{"formula": "Y2Ga4Co3Cu3", "sg": "Ima2", "xc": "ML-r2SCAN meta-GGA", "phonon-limited resistivity at 300 K [μΩ cm]": 52}